Approximate values from a learned model for possibly hypothetical materials

Formula & Symmetry & Theory & Predicted band gap [eV] \\
\hline
orthorhombic HfZrBi & No. 62 & ML-DFT (r2SCAN) & 0.00 \\